# Output of a DFT surrogate for known or invented materials (not first-principles results)

ML-r²SCAN run on Nb4C3N (R-3m), (11-23) surface plane finished: work function Φ = 3.59 eV
ML-r²SCAN run on Cs3Al3OSe5 (P-1) finished: electron effective mass m* = 0.33 mₑ
ML-HSE06+SOC run on junction between InxGa1−xP (x = 0.875) and GaAs1−xSbx (x = 0.875) grown on InP(110) (remark: this method failed a lab check) finished: valence band step from GaAs0.125Sb0.875 to In0.875Ga0.125P = -1.18 eV
ML-r2SCAN+rVV10 run on monolayer PdSe2 on Pd(110) finished: unrelaxed work of separation W_sep = 1.90 J/m^2
ML-r²SCAN run on NbMnSi (P-62m), neutral Mn-site vacancy, Mn-rich conditions finished: E_form = 1.92 eV
ML-r²SCAN run on Mn12Cr6InAs3Pb2 (P-6m2), (0001) surface plane finished: ΔE_F* (r2SCAN) = -1.38 eV
ML-r²SCAN run on KNa2MnAl2H12 (P21) finished: electron effective mass m* = 3.9 mₑ
ML-r2SCAN+rVV10 run on Pmmn Ag3Sn(100) on Fm-3m Ag(111) (remark: this method failed a lab check) finished: work of interfacial separation = 1.97 J/m^2